Estimated by a model fitted to DFT

lanthanum aluminate (LaAlO₃) [R3̄c], tantalum diffusing interstitially, rhombohedral, +1 charge state by estimated r2SCAN meta-GGA -> migration barrier 1.49 eV
titanium dioxide (TiO₂) [P4₂/mnm], iron diffusing interstitially, rutile, +3 charge state by ML-r2SCAN meta-GGA -> migration barrier 1.37 eV